Machine-learning estimates

Within ML-r2SCAN, the orthorhombic MgGa2SnN4 (110) surface [Pmn21] is found to have an IP of 5.39 eV.
non-crystalline Sn0.55Hf0.23Mg0.15In0.07O1.815 was studied in ML-r²SCAN+rVV10 (remark: a learned potential made the glass), where its formation energy equals -2.36 eV atom⁻¹.
non-crystalline Zn0.53Al0.47O1.235 was studied in ML-r²SCAN+rVV10 (remark: a learned potential made the glass), where its E-modulus equals 110 GPa.
Within ML-r²SCAN+rVV10, orthorhombic Au2Ge2Te3 [Imm2] is found to have an estimated energy gap of 0.00 eV.
Within ML-HSE06, the (001) surface of PbSnTe2 [P4/mmm] (from the bulk band edges) is found to have an IP of 3.89 eV.
Within ML-r²SCAN+rVV10, the (110) surface of Cs3Ta2S11 [P21/c] is found to have an IP of 4.36 eV.
the Cu(Rh) alloy at 700 K was studied in ML-r2SCAN, where its free energy of grain boundary segregation equals -0.13 eV.
F on O's site in Ca4P6O19 [P-1] (in the growth that favours it most) was studied in ML-r²SCAN with HSE06 band edges (remark: further charges may be stable), where its midgap formation energy equals 0.95 eV.
Within ML-r2SCAN, the hexagonal Ta4MnN3 (20-21) surface [P-6m2] is found to have a surface energy per unit area of 2.57 J/m².
Pm-3m FeNi3(100)/P63/mmc Zr2InN(0001) was studied in ML-r²SCAN+rVV10 (remark: this method failed a lab check), where its ideal work of separation equals 5.01 J/m².
Within ML-HSE06, tetragonal Ba3Ta4O12 [I4/mmm] is found to have an estimated energy gap of 0.00 eV.
the orthorhombic AuSi2B12 (210) surface [Pnma] (from the bulk band edges) was studied in ML-HSE06, where its IP equals 5.67 eV.